{"formula": "Cr8Ga2Ge", "sg": "C2/m, #12", "xc": "ML-DFT-r2SCAN", "interband ε2 (1.5 eV)": 25}
{"formula": "Nb2AuNa", "sg": "P4/mmm, #123", "xc": "ML-DFT-r2SCAN", "interband ε2 (1.5 eV)": 22}
{"formula": "Y3Zn2Pd9", "sg": "Immm, #71", "xc": "ML-DFT-r2SCAN", "interband ε2 (1.5 eV)": 23}
{"formula": "Ba3CuP12F16", "sg": "P3m1, #156", "xc": "ML-DFT-r2SCAN", "interband ε2 (1.5 eV)": 0.52}
{"formula": "Mg8AlPd2", "sg": "Immm, #71", "xc": "ML-DFT-r2SCAN", "interband ε2 (1.5 eV)": 26}
{"formula": "Ac2Mn4CdSnHg", "sg": "Fm-3m, #225", "xc": "ML-DFT-r2SCAN", "interband ε2 (1.5 eV)": 23}
{"formula": "SrPtNa2", "sg": "Cmcm, #63", "xc": "ML-DFT-r2SCAN", "interband ε2 (1.5 eV)": 16}
{"formula": "S3Ga12Sn", "sg": "P4/mmm, #123", "xc": "ML-DFT-r2SCAN", "interband ε2 (1.5 eV)": 46}
{"formula": "Sr3Pt2Al4", "sg": "C2/m, #12", "xc": "ML-DFT-r2SCAN", "interband ε2 (1.5 eV)": 18}
{"formula": "Nb6CoGa2", "sg": "P-62m, #189", "xc": "ML-DFT-r2SCAN", "interband ε2 (1.5 eV)": 34}
{"formula": "PdFe3Sn4", "sg": "Pmmm", "xc": "ML-DFT-r2SCAN", "interband ε2 (1.5 eV)": 27}
{"formula": "Ag5Zn2Cu2", "sg": "P-1, #2", "xc": "ML-DFT-r2SCAN", "interband ε2 (1.5 eV)": 7}
{"formula": "PdRh2", "sg": "Cmcm, #63", "xc": "ML-DFT-r2SCAN", "interband ε2 (1.5 eV)": 44}
{"formula": "TiPt4In3", "sg": "Pmma, #51", "xc": "ML-DFT-r2SCAN", "interband ε2 (1.5 eV)": 32}
{"formula": "Sn5AlAs2", "sg": "Pm, #6", "xc": "ML-DFT-r2SCAN", "interband ε2 (1.5 eV)": 19}
{"formula": "HfPSe", "sg": "Pnma, #62", "xc": "ML-DFT-r2SCAN", "interband ε2 (1.5 eV)": 8}
{"formula": "ScTiB4", "sg": "P6/mmm, #191", "xc": "ML-DFT-r2SCAN", "interband ε2 (1.5 eV)": 10}
{"formula": "Y2Pd4MgGe3", "sg": "P-4m2, #115", "xc": "ML-DFT-r2SCAN", "interband ε2 (1.5 eV)": 15}
{"formula": "MgCuAl5", "sg": "Cm", "xc": "ML-DFT-r2SCAN", "interband ε2 (1.5 eV)": 46}
{"formula": "HfPtAl2", "sg": "I4mm, #107", "xc": "ML-DFT-r2SCAN", "interband ε2 (1.5 eV)": 31}
{"formula": "SrMg2Zn2Sn2", "sg": "R-3m, #166", "xc": "ML-DFT-r2SCAN", "interband ε2 (1.5 eV)": 27}
{"formula": "ScNiRh2B", "sg": "P4/mmm, #123", "xc": "ML-DFT-r2SCAN", "interband ε2 (1.5 eV)": 33}
{"formula": "CaGa2In", "sg": "R-3m", "xc": "ML-DFT-r2SCAN", "interband ε2 (1.5 eV)": 37}
{"formula": "Y4PS3", "sg": "R-3m", "xc": "ML-r2SCAN+rVV10", "interband ε2 (1.5 eV)": 1.0}